Estimated by a model fitted to DFT

Task: estimate the ML-estimated hybrid DFT (HSE06) result for a complex of an oxygen interstitial and a vanadium interstitial in silicon-I (remark: shallow levels aren't counted).
Answer: (2+/1+) CTL above the VBM 0.22 eV